Compound  Functional  Remark  Valence band offset of the first layer with respect to the second layer [eV]
PbZrO₃–LaInO₃ heterointerface, coherently strained to (001)-oriented Ba₀.₅Sr₀.₅HfO₃  an ML model of a dielectric-dependent hybrid with spin–orbit coupling  this method failed a lab check  0.71